Estimated by a model fitted to DFT

ML-predicted r2SCAN+rVV10 run on ThP(100) (Fm-3m) covered by TiB2(0001) (P6/mmm) finished: ideal work of separation (W_sep) = 3.04 J/m²